Estimates, from a fitted model

# ML-estimated volume per atom [Å^3]; ML-estimated thermal conductivity k [W/(cm K)]
Rb2CdC4N4: 25 0.017
Sr6W25S27: 19.6 0.026
Hf12AlC4N: 16.7 0.15
C3AuO4F: 14.2 0.020
NaCaZn2B2O6F: 11.7 0.022
La5In3Cu4Sn4Au12: 21 0.15
VH6N2C4OBr2: 13.1 0.018
Sr9Hf3Ge2Se19: 27 0.0060
Pb8Br4F2INO: 27 0.0038
C6Cl6H12Hg2OP2: 15.0 0.009
PbH5P4O2F: 14.4 0.012
SrAlSnH: 23 0.039
IrPd: 14.3 1.0
GeRhSe: 17.5 0.09
Gd2Cr2Si3: 17.9 0.033
Ca3AlP3 [Cmce]: 23 0.026
RbAg5HgS4: 22 0.0022
MnBi2O4 [P4/ncc]: 16.1 0.020
CePtTe: 26 0.014
V2In: 16.0 0.14
YB5: 10.0 0.47
Ce3Os2S8Br: 22 0.013
CsNa2HoP2O8: 14.2 0.015
AlI: 33 0.018